Q: What does ML-r2SCAN+rVV10 give for CuZn (110) on dimolybdenum carbide (111) (remark: this method failed a lab check)?
A: The work of separation is 2.9 J/m2.

Q: What does ML-r2SCAN+rVV10 give for (SiO2)0.857(B2O3)0.08(P2O5)0.063 glass (remark: a learned potential made the glass)?
A: The elastic modulus (E) is 56 GPa.

Task: estimate the ML-r2SCAN result for orthorhombic GaHo3O6 (Cmc21, No. 36).
Answer: total (electronic + ionic) dielectric constant 13

Q: What does ML-r2SCAN+rVV10 give for cubic barium sulfide (100) covered by orthorhombic dicobalt silicide (001) (remark: this method failed a lab check)?
A: The work of separation is 1.1 J/m2.

Task: estimate the ML-r2SCAN+rVV10 result for the orthorhombic CdCs2Se2(121) surface (Ibam, No. 72).
Answer: surface energy σ 0.3 J/m2

Task: estimate the ML-r2SCAN result for hexagonal Sc4SbN3 (P63/mmc, No. 194).
Answer: plasma energy 4.4 eV

Q: What does ML-HSE06 give for the oxygen vacancy (V_O) in orthorhombic Ca3BaO4 (Cmmm, No. 65) (remark: further charges may be stable)?
A: The (+/0) CTL above the VBM is 3.8 eV.

Q: What does ML-r2SCAN+U+rVV10 give for the monoclinic CrMgP2O7(111) surface (C2, No. 5)?
A: The IP is 5.1 eV.

Task: estimate the ML-r2SCAN result for monoclinic Ce2SrBaO6 (P21/m, No. 11).
Answer: mean κ_lat at room temperature with no phonon–isotope scattering (r2SCAN phonon BTE) 1.5 W/(m K)

Task: estimate the ML model of the study of adsorption in HSE06 (starting from r2SCAN's structures) result for the hexagonal Hf2SiC(11-22) surface (P63/mmc, No. 194).
Answer: energy of adsorption of CO from the Heyd–Scuseria–Ernzerhof (HSE06) functional -2.1 eV

Task: estimate the ML-r2SCAN result for the tetragonal In2SnTi(110) surface (P4/mmm, No. 123).
Answer: vacuum work function 4.1 eV

Task: estimate the ML-r2SCAN with HSE06 band edges result for YNi3/Ga2AsSb (110) (remark: this method failed a lab check).
Answer: barrier height ΦBn 0.0 eV

Task: estimate the ML-HSE06 result for monoclinic LaB12C2 (C2/c, No. 15).
Answer: predicted band gap Eg 0.0 eV

Q: What does ML-r2SCAN give for La0.46Si0.43Ta0.11O1.01N0.544 glass (remark: a learned potential made the glass)?
A: The predicted band gap (tail states included) is 3.0 eV.

Task: estimate the ML-r2SCAN+rVV10 result for the rhombohedral Bi2Cu2AlLa5(11-20) surface (R3c, No. 161).
Answer: surface energy σ 1.0 J/m2

Q: What does ML-r2SCAN with HSE06 band edges give for the gallium self-interstitial (Ga_i) in monoclinic Ga2CaO4 (P21, No. 4) (Δμ at the growth limit of lowest defect ΔHf) (remark: further charges may be stable)?
A: The midgap formation energy is 0.0 eV.